Values estimated by a neural network for possibly hypothetical materials (not calculations):

CaSrMg2Al4 in P4mm by ML-DFT-r2SCAN → lowest bare plasma energy over all polarisations 2.7 eV
Ti$_{20}$Be$_3$Ge$_3$N$_{12}$ in P-6m2 by ML-DFT-r2SCAN → lowest bare plasma energy over all polarisations 2.0 eV
PdIr$_2$Se$_4$ in C2/m by ML-DFT-r2SCAN → lowest bare plasma energy over all polarisations 2.1 eV
La$_8$Co$_4$Ag$_6$Sn$_5$ in P-42m by ML-DFT-r2SCAN → lowest bare plasma energy over all polarisations 1.2 eV
IrIn6 in Cmmm by ML-DFT-r2SCAN → lowest bare plasma energy over all polarisations 4.9 eV
Na$_3$PdAu in P2$_1$/m by ML-DFT-r2SCAN → lowest bare plasma energy over all polarisations 3.3 eV
Ta$_5$Fe$_4$Ir in P4/mmm by ML-DFT-r2SCAN → lowest bare plasma energy over all polarisations 3.1 eV
ScRh2Si2 in I4/mmm by ML-DFT-r2SCAN → lowest bare plasma energy over all polarisations 4.0 eV
TiPd2S6 in P-31m by ML-r2SCAN+rVV10 → lowest bare plasma energy over all polarisations 0.9 eV
ordered Y$_3$SiTe$_{1.5}$S$_{0.5}$ in C2/m by ML-DFT-r2SCAN → lowest bare plasma energy over all polarisations 2.8 eV
Ru2FrP2 in #38 by ML-DFT-r2SCAN → lowest bare plasma energy over all polarisations 1.2 eV
YCuAgGa$_2$ in P4/nmm by ML-DFT-r2SCAN → lowest bare plasma energy over all polarisations 5.4 eV
Hf$_4$Sc$_8$BiAs$_2$S$_5$ in Cm by ML-DFT-r2SCAN → lowest bare plasma energy over all polarisations 1.5 eV
TaNbRh in I4mm by ML-DFT-r2SCAN → lowest bare plasma energy over all polarisations 4.0 eV
Ni$_2$PtBi$_6$ in P-31m by ML-r2SCAN+rVV10 → lowest bare plasma energy over all polarisations 3.9 eV
Sc$_4$PdAg$_3$ in P4/mmm by ML-DFT-r2SCAN → lowest bare plasma energy over all polarisations 5.1 eV
HfScC in C2/m by ML-DFT-r2SCAN → lowest bare plasma energy over all polarisations 2.1 eV
VNi$_2$Au in I4/mmm by ML-DFT-r2SCAN → lowest bare plasma energy over all polarisations 2.9 eV
SrPd2Rh in R-3m by ML-DFT-r2SCAN → lowest bare plasma energy over all polarisations 2.5 eV
Ti$_3$Ta$_3$Al$_2$ in Pmmm by ML-DFT-r2SCAN → lowest bare plasma energy over all polarisations 2.9 eV
Ti$_3$W$_2$Rh$_2$ in I4/mmm by ML-DFT-r2SCAN → lowest bare plasma energy over all polarisations 2.4 eV
Ti2RhCu in P4/mmm by ML-DFT-r2SCAN → lowest bare plasma energy over all polarisations 3.6 eV
La$_2$Ir$_2$In in Immm by ML-DFT-r2SCAN → lowest bare plasma energy over all polarisations 2.9 eV
BaPtPdBi$_2$ in P2$_1$/m by ML-r2SCAN+rVV10 → lowest bare plasma energy over all polarisations 2.4 eV